ML estimates for real and hypothetical materials (not simulated directly).

[ML-r²SCAN] tetragonal TiNi2Ge5 (space group I4/mmm, No. 139): bulk modulus = 126 GPa
[ML-r²SCAN] orthorhombic LaYRhGe (space group Amm2, No. 38): energy of formation = -0.89 eV/atom
[ML-HSE06] cubic samarium nitride (SmN) (space group Fm-3m, No. 225), point defect Sm_i (remark: further charges may be stable; 4f levels left out): transition level above valence band (+1/0) = 0.67 eV
[ML-r²SCAN] hexagonal Y5Ag2Sr3Sn (space group P-6m2, No. 187): predicted band gap = 0.00 eV
[an ML model of a dielectric-dependent hybrid + spin-orbit coupling] β-(Al0.125Ga0.875)2O3–β-Ga2O3 heterointerface, (−201) orientation, at the in-plane lattice constant of β-Al1.5In0.25Ga0.25O3 (remark: this method failed a lab check): electron barrier from the first layer into the second = -0.17 eV
[ML-r²SCAN] rhombohedral KNaAl2H8 (space group R-3m, No. 166): mean electron mass = 0.59 m_e
[ML-r2SCAN+rVV10] amorphous Si33Al8.3O19.4N39.4 (remark: a learned potential made the glass): density = 2.93 g/cm³
[ML-r²SCAN] LaPrMgPb (space group F-43m), Mg and Pb on each other's sites, charge: 0: energy to exchange two nearby atoms = -0.12 eV
[ML-r2SCAN+rVV10] orthorhombic Sr4Au (space group Cmmm, No. 65): plasma frequency = 2.73 eV
[ML-r²SCAN] Fe6Si6Tc8Ge (space group P1): predicted band gap = 0.00 eV
[ML-r2SCAN+rVV10] rhombohedral RbAcS2(10-14) slab (space group R-3m, No. 166): ionization energy = 4.68 eV
[ML-r²SCAN] Si(110) contacted by ScAs, with Be segregated at the interface: interface energy = 1.15 J/m²